A fitted model's guesses for materials that may not exist:

Within ML-r2SCAN with HSE06 band edges, the YAs/AlN(10-10) interface (remark: this method failed a lab check) is found to have a Schottky barrier Φn of 2.6 eV.
Pd(111)/scheelite-type CaWO4(112) was studied in ML-r2SCAN+rVV10 with HSE06 band edges, where its Schottky barrier Φn equals 2.0 eV.